Machine-learning estimates, not calculations

corundum Al2O3, V(O)-mediated I(O) diffusion, q=+3
functional: surrogate r²SCAN
migration barrier: 2.86 eV